Compound; Theory; Remark; Work of separation W_sep [J/m²]
Ir(111) in contact with BaO-terminated BaSnO3(001); ML-r2SCAN+rVV10; this method failed a lab check; 0.77
Re(0001) in contact with LaInO3(001); ML-r2SCAN+rVV10; this method failed a lab check; 2.23
Ag(001) in contact with Al2SiO5(101); ML-r2SCAN+rVV10; this method failed a lab check; 0.60
Ni(111) in contact with C49-structured TiSi2(001); ML-r2SCAN+rVV10; this method failed a lab check; 4.33